Surrogate-model predictions

formula  theory  remark  separation work [J m⁻²]
tetragonal AgInSe2(110)/tetragonal Cu2HgSiTe4(110)  ML-predicted r2SCAN+rVV10  -  0.68
rhombohedral HgIn(10-14)/orthorhombic Ba3P4(010)  ML-predicted r2SCAN+rVV10  this method failed a lab check: work of separation  1